Output of a DFT surrogate for possibly hypothetical materials

formula & method & remark & work of separation per unit area [J m⁻²] \\
\hline
AlP(110) (F-43m)/BaSnO$_3$(110) (Pm-3m) stack, fit 2 & ML-r²SCAN+rVV10 & this method failed a lab check & 1.89 \\